Surrogate-model predictions

According to ML-estimated HSE06, interstitial Cr atoms, q = +2 in tetragonal ZrO2 has a rate-limiting migration barrier of 2.31 eV. At the ML-predicted HSE06 level, F_int [+1] in GaP (F-43m) (zinc-blende) shows a rate-limiting migration barrier of 1.94 eV. According to ML-HSE06, the +5 state of As_i in Sc2O3 (bixbyite) has an activation energy for migration of 2.2 eV. At the surrogate r2SCAN level, Pd_int in the +2 charge state in SiGe (F-43m) (ordered zinc-blende) shows a long-range migration barrier of 0.58 eV. At the ML-estimated r2SCAN level, Te migration by the vacancy mechanism in TiO2 (I41/amd) (anatase, on O's site, paired with a vacancy of O, charge 0) shows a diffusion barrier of 2.89 eV. At the estimated r2SCAN level, W interstitial [+1] in Cu2O (Pn-3m) (cuprite) shows a rate-limiting migration barrier of 0.9 eV. At the surrogate r2SCAN level, N migration by the interstitial mechanism in SiC (F-43m) (3C, charge -2) shows a migration barrier of 2.42 eV. According to ML-estimated HSE06, Li substituting Ga and migrating via a Ga vacancy with charge -5 in Ga2O3 (β-phase) has a migration energy of 1.6 eV. According to ML-estimated HSE06, migration of interstitial N in InP (F-43m) (zinc-blende, charge +2) has a hopping barrier for long-range diffusion of 1.64 eV. According to surrogate r2SCAN, Si-site Mn with an adjacent Si vacancy in the +1 charge state in silicon has a kinetic barrier to long-range diffusion of 1.3 eV. At the estimated r2SCAN level, migration of interstitial gallium in MoS2 (P63/mmc) (bulk 2H, charge -1) shows a long-range migration barrier of 1.21 eV. According to ML-estimated HSE06, Te on Ge moving with a neighbouring V_Ge in the -1 charge state in germanium has a migration energy of 1.08 eV. According to ML-predicted r2SCAN, Hf(i) in the +4 charge state in BeO (P63mc) (wurtzite) has a migration barrier of 2.86 eV. According to estimated r2SCAN, substitutional O on the As sublattice diffusing with a As vacancy carrying total charge +2 in GaAs (F-43m) (zinc-blende) has a migration barrier of 2.39 eV. At the ML-HSE06 level, W on interstitial sites [+6] in Al2O3 (R-3c) (corundum) shows a rate-limiting migration barrier of 4.88 eV. At the surrogate r2SCAN level, O-site As with an adjacent O vacancy in the -1 charge state in HfSiO4 (zircon-type) shows an energy barrier for diffusion (excluding formation) of 3.93 eV.